ML-DFT-r2SCAN gives TaPtC in Cm, No. 8 a modulus of rigidity (G) of 99 GPa.

ML-r²SCAN with HSE06 band edges predicts that O_Te in LuAuTeO in P2₁/c, No. 14 (in the growth that favours it most) (remark: further charges may be stable) has a formation energy (E_F = E_g/2) of 2.2 eV.

ML-r²SCAN+rVV10 with HSE06 band edges predicts that cubic TiN(100) on tetragonal BaHfN₂(001) (remark: this method failed a lab check) has an electron barrier height of 0.4 eV.

ML-HSE06+SOC gives the Ga₀.₅₆₂₅In₀.₄₃₇₅As/InP₀.₃₇₅As₀.₆₂₅ interface, (110) orientation, at the in-plane lattice constant of InP (remark: this method failed a lab check) a valence-band offset (In₀.₄₃₇₅Ga₀.₅₆₂₅As minus InAs₀.₆₂₅P₀.₃₇₅) of 0.0 eV.